Estimates from a network trained on simulations for real and hypothetical materials:

Formula	Symmetry	System	Theory	Remark	Result
Ag2La2Sb	C2/c, #15	neutral lanthanum vacancy (V_La), La-rich	ML-DFT-r2SCAN	-	formation energy E_f 2.29 eV
WGdO4Br	P-1, #2	(1-11) slab	ML-r²SCAN+U	-	ionization energy 7.46 eV
Bi3Y3Te2Se6	I4mm, #107	-	ML-DFT-HSE06	-	predicted band gap E_g 0.00 eV
CoZn3Ca8Si8O28	P-4, #81	-	ML-r²SCAN+U	-	enthalpy of formation -3.06 eV atom⁻¹
Sr2VI6	C2/m	-	ML-r²SCAN+U+rVV10	-	CBM effective mass 2.12 m₀
HfNa2Si6P7	I-42d, #122	-	ML-DFT-r2SCAN	-	modulus of rigidity (G) 23.2 GPa
Bi2Se3 monolayer/Ir(111)	-	-	ML-r²SCAN+rVV10 with HSE06 band edges	this method failed a lab check	Schottky barrier Φ_n -0.64 eV
AlAg2AsSe4	I-4, #82	carbon dopant on a selenium site (C_Se), in the growth that favours it most	ML-r²SCAN+rVV10 with HSE06 band edges	further charges may be stable	defect formation energy E^f for a mid-gap Fermi level 3.76 eV
Pd9Co3Li4	Imm2, #44	neutral palladium vacancy (V_Pd), Pd-rich	ML-DFT-r2SCAN	-	formation energy E_f 1.09 eV
a-NaScOxNy (Na:Sc = 73:27, O:N = 82:18)	-	-	ML-r²SCAN with HSE06's shift	a learned potential made the glass; this method failed a lab check	predicted Tauc-plot optical bandgap 3.02 eV
PdSe2 monolayer/TiC(100)	-	-	ML-r²SCAN+rVV10 with HSE06 band edges	this method failed a lab check	Schottky barrier Φ_n 0.93 eV
Ca3SnO(110) covered by BaCu2O2(001)	-	-	ML-r²SCAN+rVV10	this method failed a lab check	work of separation per unit area 1.65 J/m2
CaP4O11	Pmna, #53	-	ML-PBE0	-	ε(0) 4.94
V3Ta2B6	Cmmm, #65	(010) slab	ML-DFT-r2SCAN	-	surface energy per unit area 3.72 J/m2
Ru4ZrC5	R-3m, #166	-	ML-r²SCAN, quasi-harmonic to first order	-	α_V/3 at 300 K (r2SCAN) 6.1 ×10⁻⁶ K⁻¹
Zn0.375Hg0.625S/Sn0.125Ge0.875 heterostructure, pseudomorphic on InP(001)	-	-	ML-HSE06 with spin–orbit coupling	this method failed a lab check	band offset CBM(Ge0.875Sn0.125) − CBM(Hg0.625Zn0.375S) 0.33 eV